Estimates for ideal, clean interfaces

| crystal | functional | remark | ideal work of separation (W_sep) [J/m2] |
|---|---|---|---|
| Fm-3m Au(110) on R-3m B6As(10-11) | surrogate r2SCAN+rVV10 | this method failed a lab check: work of separation | 2.44 |